Machine-learning estimates, not calculations

crystal & symmetry & case & theory & result \\
\hline
rutile TiO2 & P42/mnm & Si on Ti's site next to interstitial vanadium (V, which isn't a vacancy) & ML-predicted HSE06 & binding energy of the complex (E$_{F}$ at midgap, positive means attraction) 0.5 eV \\
α-quartz SiO2 & P3221 & P on Si's site next to interstitial Na & ML-HSE06 & binding energy of the complex (P$_{\mathrm{Si}}^{+}$ + Na$_{\mathrm{i}}^{+}$ ⇌ (P$_{\mathrm{Si}}$–Na$_{\mathrm{i}}$)$^{2+}$, positive means attraction) -1.29 eV \\
wurtzite beryllium monoxide & P6$_{3}$mc & potassium dopant on a beryllium site neighboring a silicon dopant on a beryllium site & ML-HSE06 & binding energy of the complex (E$_{F}$ at the VBM, positive means attraction) -0.79 eV \\
cubic yttrium sesquioxide & Ia$\bar{3}$ & aluminum dopant on an yttrium site neighboring manganese in an interstitial position & ML-estimated HSE06 & binding energy of the complex (Al$_{\mathrm{Y}}^{+}$ + Mn$_{\mathrm{i}}^{3+}$ ⇌ (Al$_{\mathrm{Y}}$–Mn$_{\mathrm{i}}$)$^{4+}$, positive means attraction) 1.06 eV \\
cubic zinc telluride & - & sulfur dopant on a tellurium site neighboring an yttrium dopant on a zinc site & surrogate HSE06 & binding energy of the complex (S$_{\mathrm{Te}}^{0}$ + Y$_{\mathrm{Zn}}^{+}$ ⇌ (S$_{\mathrm{Te}}$–Y$_{\mathrm{Zn}}$)$^{+}$, positive means attraction) 0.34 eV \\
zinc-blende GaP & F-43m & Br on P's site next to S on P's site & surrogate HSE06 & binding energy of the complex (Br$_{\mathrm{P}}^{2+}$ + S$_{\mathrm{P}}^{+}$ ⇌ (Br$_{\mathrm{P}}$–S$_{\mathrm{P}}$)$^{3+}$, positive means attraction) -0.61 eV \\
baddeleyite-type hafnium(IV) oxide & - & copper dopant on a hafnium site neighboring a magnesium dopant on a hafnium site & ML-HSE06 & binding energy of the complex (neutral defects, positive means attraction) 1.1 eV \\
zinc blende SiGe & - & carbon dopant on a silicon site neighboring an oxygen dopant on a silicon site, ordered alloy & surrogate HSE06 & binding energy of the complex (C$_{\mathrm{Si}}^{0}$ + O$_{\mathrm{Si}}^{2+}$ ⇌ (C$_{\mathrm{Si}}$–O$_{\mathrm{Si}}$)$^{2+}$, positive means attraction) 0.26 eV \\